# A fitted model's guesses for real and hypothetical materials (not simulated directly)

When a neutral vacant platinum site (VPt) in cubic ScPt (Pm-3m) (Pt-rich growth conditions) is calculated with ML-r2SCAN, the defect formation energy is 1.81 eV.
We ran ML-r2SCAN with hybrid band edges on an Y0.7Si0.3O1.41N0.16/Si gate stack (remark: a learned potential made the glass; this method failed a lab check) and found that its ΔEc (Y0.7Si0.3O1.41N0.16 relative to Si) is 1.92 eV.
When trigonal KFeMo2O8 (P-3m1) (300 K) is calculated with ML-r2SCAN+U, the monoisotopic lattice thermal conductivity is 1.46 W m⁻¹ K⁻¹.
We ran an ML model of a dielectric-dependent hybrid + SOC on the junction between β-Al0.75In0.25GaO3 and β-AlGaO3 on β-Al0.25Ga1.75O3(010) (remark: this method failed a lab check) and found that its hole barrier from β-Al0.75In0.25GaO3 into β-AlGaO3 is 0.03 eV.
When tetragonal Zn3P2(101) covered by monoclinic Ta2O5(110) is calculated with ML-r2SCAN+rVV10 with HSE06 band edges, the hole barrier from Ta2O5 into Zn3P2 is -3.50 eV.
We ran ML-r2SCAN on Fe3Co20B6 (Fm-3m) and found that its average linear thermal expansion coefficient at 300 K is 11.4 10⁻⁶/K.
When Cr on As's site in BeAs2 (C2/c) is calculated with ML-HSE06 (remark: further charges may be stable), the acceptor level (0/-) above Ev is 0.51 eV.
We ran ML-r2SCAN on H-doped Al at 850 K and found that its ΔG_seg (bulk → GB) is -0.18 eV.
When tetragonal TiAuAl2 (P4/mmm) is calculated with ML-r2SCAN, the predicted electronic band gap is 0.00 eV.
We ran ML-r2SCAN on a neutral vacant nitrogen site (VN) in monoclinic Sr2PdGaN (P21/m) (N-rich growth conditions) and found that its defect formation energy is 1.57 eV.
When Ga2HfTe5 (Pnnm) is calculated with ML-HSE06, the electronic part of the relative permittivity (εel) is 10.3.
When hexagonal Zr2TiNb3Ga3C3 (0001) (P-6m2) is calculated with ML-r2SCAN, the γ_surf is 2.15 J/m^2.
When rhombohedral TlBiS2(10-14) covered by monoclinic ZnAs2(100) is calculated with ML-r2SCAN+rVV10 with HSE06 band edges, the hole barrier from ZnAs2 into TlBiS2 is 0.42 eV.
When Al(001) on Mo-terminated SrMoO3(001) is calculated with ML-r2SCAN+rVV10 (remark: this method failed a lab check), the work of separation is 2.02 J/m^2.
When orthorhombic Ag3In2Si (Cmcm) is calculated with ML-r2SCAN, the plasma frequency ωp is 5.51 eV.
When the HfSe2 monolayer/Ru(10-11) interface is calculated with ML-r2SCAN+rVV10, the Wad (unrelaxed) is 1.45 J/m^2.
When crystalline NbWC2 on amorphous Al2O3 is calculated with ML-r2SCAN (remark: a learned potential made the glass; this method failed a lab check), the effective metal work function is 4.07 eV.
We ran ML-r2SCAN on a-Ti0.52Si0.32La0.16O1.235N0.457 (remark: a learned potential made the glass) and found that its predicted bandgap energy with band tails included is 2.25 eV.
We ran ML-r2SCAN on the (101) surface of NiV4O11 (C2/m) and found that its ionization potential (IP) is 8.17 eV.
We ran ML-r2SCAN+rVV10 on Rb2Cs2OCl2 (P-3m1) and found that its CBM effective mass is 0.44 mₑ.
We ran ML-DD-RSH-CAM on arsenic on the selenium site (AsSe) in orthorhombic silicon(IV) selenide (Pna21) (remark: further charges may be stable) and found that its acceptor level (0/-) above Ev is 1.88 eV.
When LiMn2As2Ga (Pmmm) is calculated with ML-r2SCAN, the ΔEf is -0.44 eV atom⁻¹.
We ran ML-r2SCAN on amorphous Si75Pd25 oxide (remark: a learned potential made the glass) and found that its form. energy is -2.57 eV atom⁻¹.
When diffusion of interstitial nickel in tetragonal TmNi2Ge2 (I4/mmm) (path: the easiest) is calculated with ML-r2SCAN on a learned potential's paths, the migration energy is 0.68 eV.